Properties predicted by machine learning (not simulated directly)

[ML-DFT-r2SCAN] Mo6ZrN7 (R-3m): room-temperature resistivity = 67 μΩ·cm
[ML-DFT-r2SCAN] Re4V13CN6 (I-4m2): room-temperature resistivity = 45.9 μΩ·cm
[ML-DFT-PBEsol] Zr3SiO (P4/m): room-temperature resistivity = 48 μΩ·cm
[ML-DFT-r2SCAN] Zn15Cr5B4S20 (C2/m): room-temperature resistivity = 129 μΩ·cm
[ML-DFT-PBEsol] GaHf4LiN5 (C2/c): room-temperature resistivity = 39.9 μΩ·cm
[ML-DFT-r2SCAN] Zr3Sc (P6_3/mmc): room-temperature resistivity = 51 μΩ·cm
[ML-DFT-PBEsol] Al5Y (P6/mmm): room-temperature resistivity = 14.3 μΩ·cm
[ML-DFT-r2SCAN] Hg2ScZrEr2 (P-62m): room-temperature resistivity = 107 μΩ·cm